Machine-learning estimates, not calculations

When the cubic GaAs(111)A/hexagonal CaIn2P2(0001) interface is calculated with estimated r2SCAN+rVV10, the work of separation is 1.32 J m⁻². When P63/mmc Ho(10-10) on I4/mmm Ba4Sb2O(001) is calculated with estimated r2SCAN+rVV10 (remark: this method failed a lab check: work of separation), the work of separation is 0.99 J m⁻². We ran estimated r2SCAN+rVV10 on the tetragonal CoPt(001)/body-centered cubic K(110) interface and found that its work of separation is 1.55 J m⁻². When the hexagonal close-packed Os(10-10)/cubic PbS(111) interface is calculated with estimated r2SCAN+rVV10 (remark: this method failed a lab check: work of separation), the work of separation is 1.04 J m⁻².